Formula & Space group & Case & Functional & Remark & Transition level ε(+1/0) measured from the VBM [eV] \\
\hline
SnC & P3m1 & point defect B$_\text{C}$ & ML-HSE06 & further charges may be stable & 0.2 \\
BeCN$_{2}$ & I-42d & point defect Co$_\text{Be}$ & ML-HSE06 & further charges may be stable & 0.8 \\
sinoite (Si$_{2}$N$_{2}$O) & - & point defect B$_\text{Si}$ & ML-HSE06 & further charges may be stable & 0.1 \\
Mg3WN4 & R-3m & W on N's site & ML-r2SCAN with HSE06 band edges & further charges may be stable & 2.1 \\
BiRhSe & P2$_{1}$3 & point defect As$_\text{Se}$ & ML-HSE06 & further charges may be stable & 0.1 \\
Na$_{14}$Cd$_{2}$O$_{9}$ & P-3 & point defect H$_\text{O}$ & ML-HSE06 & further charges may be stable & 2.7 \\
Ca$_{6}$Sb$_{2}$AsP & P2$_{1}$/c & point defect V$_\text{Sb}$ & ML-DD-RSH-CAM & further charges may be stable & 1.8 \\
MgSc$_{2}$S$_{4}$ thiospinel & - & point defect F$_\text{S}$ & ML-HSE06 & further charges may be stable & 2.6 \\
KCN & P4mm & point defect C$_\text{N}$ & ML-HSE06 & further charges may be stable & 2.7 \\
Ag3TaS4 & P-43m & interstitial Ag & ML-DD-RSH-CAM & further charges may be stable & 2.8 \\
Pa3Rh3Sb4 & I-43d & S on Sb's site & ML-r2SCAN with HSE06 band edges & further charges may be stable & 0.6 \\
LiFeN & Pnma & Li vacancy & ML-r2SCAN with HSE06 band edges & further charges may be stable & 0.2 \\
CuSeO$_{4}$ & C2/m & point defect H$_\text{i}$ & ML-r2SCAN+rVV10 with HSE06 band edges & further charges may be stable & 2.1 \\
C18H32CdN6O8 & C2 & Cl on O's site & ML-HSE06 & further charges may be stable & 3.2 \\
LaB$_{7}$O$_{12}$ & C2/c & point defect V$_\text{O}$ & ML-r2SCAN with HSE06 band edges & further charges may be stable & 3.6 \\
Bi$_{7}$Ta$_{3}$O$_{18}$ & P1 & point defect F$_\text{O}$ & ML-HSE06 & further charges may be stable & 3.3 \\
KAsF$_{6}$ & R-3m & point defect S$_\text{F}$ & ML-r2SCAN with HSE06 band edges & further charges may be stable & 3.3 \\
MgSe & Fm-3m & In on Mg's site & ML-r2SCAN with HSE06 band edges & further charges may be stable & 1.9 \\
BaNiO3 & P63/mmc & interstitial H & ML-r2SCAN with HSE06 band edges & further charges may be stable & 2.3 \\
InN & P63mc & N vacancy & ML-r2SCAN & further charges may be stable & 0.6 \\
Li$_{4}$CdO$_{3}$ & Imm2 & point defect O$_\text{i}$ & ML-r2SCAN with HSE06 band edges & further charges may be stable & 0.6 \\
SrCa$_{4}$P$_{8}$ & C2/m & point defect O$_\text{P}$ & ML-DD-RSH-CAM & further charges may be stable & 1.4 \\
Cs$_{2}$CdGeTe$_{4}$ & Pca2$_{1}$ & point defect In$_\text{Cd}$ & ML-r2SCAN+rVV10 with HSE06 band edges & further charges may be stable & 1.3 \\
CrSiSe$_{3}$ & R-3 & point defect V$_\text{Cr}$ & ML-HSE06 & further charges may be stable & 0.3 \\
InAs & F-43m & C on As's site & ML-r2SCAN with HSE06 band edges & further charges may be stable & 0.0 \\
tilasite (CaMg(AsO$_{4}$)F) & - & point defect Te$_\text{As}$ & ML-HSE06 & further charges may be stable & 4.4 \\
Fe$_{2}$ZrSi & Fm-3m & point defect As$_\text{Si}$ & ML-r2SCAN with HSE06 band edges & further charges may be stable & 1.7 \\
MgHgSe$_{2}$ & P-4m2 & point defect H$_\text{i}$ & ML-r2SCAN+rVV10 with HSE06 band edges & further charges may be stable & 1.5 \\
MgCu$_{2}$SiTe$_{3}$S & Cm, no. 8 & Al atom occupying a Mg lattice site (Al$_\text{Mg}$) & ML-DD-RSH-CAM & further charges may be stable & 1.6 \\
Li$_{2}$O$_{2}$ & P-62m & point defect N$_\text{O}$ & ML-HSE06 & further charges may be stable & 1.0 \\
MgSc$_{2}$Se$_{4}$ & Fd-3m & point defect Al$_\text{Sc}$ & ML-r2SCAN with HSE06 band edges & further charges may be stable & 0.0 \\
CuTaW$_{3}$Se$_{2}$S$_{6}$ & P-1 & point defect Br$_\text{Se}$ & ML-r2SCAN+rVV10 with HSE06 band edges & further charges may be stable & 1.0 \\